Within ML-DFT-r2SCAN, Sb in Cu at 750 K is found to have a free energy of solute segregation to grain boundaries of -0.71 eV.
A (010)-oriented surface of orthorhombic Rb2Hf3Ga3N8 (Cmc2_1, orthorhombic) was studied in ML-DFT-r2SCAN, where its work function φ equals 2.39 eV.
A neutral Br vacancy in V6Br13 (C2/m) (Br-rich) was studied in ML-r2SCAN+U, where its formation energy E_f equals 3.45 eV.
Within ML-DFT-r2SCAN, MoFe6As4 (I4mm) is found to have a G of 37.2 GPa.
Within ML-r2SCAN+rVV10, monoclinic Li3GdAt6 (C2, monoclinic) (temperature: 300) is found to have an isotope-pure κ_ph at room temperature, averaged over directions (BTE, r2SCAN) of 0.41 W m⁻¹ K⁻¹.
Within ML-r2SCAN+rVV10 with HSE06 band edges, cubic cobalt monosilicide (100) on an orthorhombic cobalt sulfarsenide (010) substrate, lattice match 3 (remark: this method failed a lab check) is found to have an electron Schottky barrier of 0.76 eV.
Within ML-r2SCAN with HSE06 band edges, NbCr2 on 4H-SiC(0001) (remark: this method failed a lab check) is found to have an electron Schottky barrier of 1.26 eV.
Within ML-r2SCAN+rVV10, monolayer GeS on Mg(0001) is found to have an unrelaxed work of separation W_sep of 0.69 J/m2.
Ba2InGe3 (Cm) was studied in ML-DFT-r2SCAN, where its plasma energy equals 2.87 eV.
Within ML-r2SCAN+rVV10, N–O glass (79 at.% N and 21 at.% O, 2.525 g/cm3) (remark: a learned potential made the glass) is found to have a formation energy per atom (E_form) of -0.06 eV per atom.
Within ML-r2SCAN+rVV10 with HSE06 band edges, Ag(111) on Ca-ended CaSnO3(010) (orthorhombic perovskite structure) is found to have an electron Schottky barrier of 1.08 eV.
Within ML-DFT-r2SCAN, K2TiTe2Se (P-1) is found to have an optical dielectric constant calculated with r2SCAN of 5.45.
Within ML-r2SCAN with HSE06 band edges, SrGe on diamond(001) (remark: this method failed a lab check) is found to have an electron Schottky barrier of 4.14 eV.
cubic ordered Hf0.875Ti0.125O2 (F-43m, cubic) was studied in ML-DFT-HSE06, where its predicted band gap equals 5.11 eV.
Within ML-DFT-HSE06, orthorhombic K2Zn5As4 (Cmcm, orthorhombic) is found to have an electronic contribution to the dielectric constant of 10.4.
Within ML-r2SCAN with HSE06 band edges, the AlGaN2(0001)–NbIr interface (remark: this method failed a lab check) is found to have an electron Schottky barrier of 1.76 eV.
Within ML-HSE06 + spin-orbit coupling, the In0.4375Al0.3125Ga0.25As/In0.5625Ga0.4375As0.625P0.375 heterojunction grown on GaAs0.9375Sb0.0625(001) (remark: this method failed a lab check) is found to have a CBO (In0.5625Ga0.4375As0.625P0.375 relative to In0.4375Al0.3125Ga0.25As) of -0.17 eV.
triclinic RhInSb2 (P1, triclinic) was studied in ML-r2SCAN+rVV10, where its predicted band gap equals 0.00 eV.
hexagonal GaIr3 (P6_3/mmc, hexagonal) was studied in ML-DFT-r2SCAN, where its formation energy from the elements equals -0.05 eV per atom.
Within an ML model of the study of adsorption in HSE06 (starting from r2SCAN's structures), the (21-3) surface of Y2MgNi6 (P-1) is found to have a CO adsorption energy (HSE06) of -2.44 eV.
Within ML-r2SCAN with HSE06's shift, Al-Si-Ba-O-N glass (cation ratio Al:Si:Ba = 70:22:8, N/(N+O) = 0.18) (remark: a learned potential made the glass; this method failed a lab check) is found to have a predicted E_g (Tauc) of 5.23 eV.
Within ML-r2SCAN with hybrid band edges, amorphous Y0.9Ta0.1O1.6 on GaSb (remark: a learned potential made the glass; this method failed a lab check) is found to have a ΔE_c (Y0.9Ta0.1O1.6 relative to GaSb) of 2.13 eV.
monolayer gallium selenide contacted by Cu3Au(111) was studied in ML-r2SCAN+rVV10, where its unrelaxed work of separation W_sep equals 0.56 J/m2.
A (011)-oriented surface of orthorhombic Ba2InGaO5 (Imma, orthorhombic) (from the bulk band edges) was studied in ML-DFT-HSE06, where its VBM depth below vacuum equals 4.26 eV.